Task: estimate the ML-r2SCAN result for crystalline TaZrC2 on amorphous Al2O3 (remark: a learned potential made the glass).
Answer: unrelaxed work of adhesion 1.4 J m-2

Task: estimate the ML-r2SCAN result for Cd3Os deposited on a-SiO2 (remark: a learned potential made the glass).
Answer: unrelaxed work of adhesion 0.2 J m-2

Q: What does ML-r2SCAN give for largely disordered LaNi on amorphous ZrO2 with 2 O/nm² between them (remark: a learned potential made the glass)?
A: The unrelaxed work of adhesion is 4.1 J m-2.

Q: What does ML-r2SCAN give for AgCa deposited on a-Al2O3 (remark: a learned potential made the glass)?
A: The unrelaxed work of adhesion is 2.2 J m-2.

Q: What does ML-r2SCAN give for Cu3Os deposited on a-ZrO2 (remark: a learned potential made the glass)?
A: The unrelaxed work of adhesion is 1.4 J m-2.

Task: estimate the ML-r2SCAN result for W3Lu deposited on a-SiO2 (remark: a learned potential made the glass).
Answer: unrelaxed work of adhesion 2.5 J m-2

Task: estimate the ML-r2SCAN result for PtNb deposited on a-Al2O3, with 2 interfacial O atoms per nm² (remark: a learned potential made the glass).
Answer: unrelaxed work of adhesion 2.6 J m-2

Task: estimate the ML-r2SCAN result for SbTa on amorphous HfSiO4 with 2 O/nm² between them (remark: a learned potential made the glass).
Answer: unrelaxed work of adhesion 0.7 J m-2